# Predictions of a model fitted to DFT for known or invented materials

Calculations on Ca24V2Zn3Ag2N22 (P-1) (at 300 K) with ML-r2SCAN yield a κ_lat without phonon-isotope scattering of 2.26 W/m·K.